Calculated results with some random noise added

Ta_i diffusion in gallium(III) nitride (triply positive) was studied in approximate r2SCAN (remark: In r2SCAN a form with the displaced host atom further from the guest, or the host further rearranged, lies up to 0.2 eV below the lowest compact form), where its energy barrier for migration within the (0 0 1) plane equals 1.78 eV.
Co_i diffusion in aluminium arsenide (singly positive, unpaired electrons: 2) was studied in approximate HSE06, where its 3D migration barrier equals 0.72 eV.
Within approximate r2SCAN, In_i diffusion in zircon-type hafnium orthosilicate (I4_1/amd) (singly positive) is found to have a migration energy (Em) parallel to [0 0 1] of 0.28 eV.